Estimates, from a fitted model

For each compound: ML-estimated Vickers hardness [GPa]; ML-estimated Debye temperature [K]; ML-estimated thermal conductivity [W/(m K)]; ML-estimated ΔH_f [eV/atom]; ML-estimated atomic volume [Å³ per atom]
SmEuAgS₃: 1.88 245 1.1 -1.85 23.3
Ba₀.₉₂Sr₀.₀₈Rh₂: 3.16 180 11 -0.24 20.4
CuS₄Au [No. 13]: 2.62 265 3.0 -0.12 19.21
NiMoPt: 4.18 381 37 -0.21 13.68
TbIn0.92Cu2Se0.08: 3.53 275 28 -0.42 18.13
Ga₀.₉Fe₀.₁I₃ [No. 14]: 0.74 111 1.0 -0.59 40.3
NdSm₂: 0.61 162 8 -0.05 33.4
HfNb₄C₅ [No. 225]: 22.6 725 36 -0.81 11.28
SrSmCuN₃: 6.5 368 3.2 -0.86 15.13
Zn2SiS4: 3.88 340 3.1 -0.97 20.4
EuCrB₄: 19.1 668 12 -0.59 10.39
B2Te3: 3.46 188 6.7 0.06 25.2
CaTi4Ni3O12: 11.1 658 2.9 -2.71 10.07
GaCo3: 3.37 368 32 -0.17 11.72
Ni₀.₇Co₁.₃B: 11.8 556 19 -0.30 8.75
Ca0.1Yb0.9Al2 [Fd-3m]: 4.66 353 23 -0.43 20.8
Ga₀.₉₆Al₀.₀₄P [No. 216]: 8.8 441 38 -0.53 20.3
BaY₂MnAg₂Ge₃: 4.05 262 1.4 -0.62 22.2
Mn₂.₆₆Ni₀.₂₅B₂Rh₄.₇₅: 6.9 369 14 -0.41 12.12
HfTaTiCrCe: 3.91 186 5.4 -0.07 20.4
La₂Pt₂O₇: 9.2 385 5.3 -2.19 13.21
YTa: 1.68 221 20 0.05 24.2
Ho₃.₇₈CoMg₁.₂₂: 2.59 214 1.0 -0.20 25.7
Mg₄Fe₇: 4.63 402 20 0.01 14.58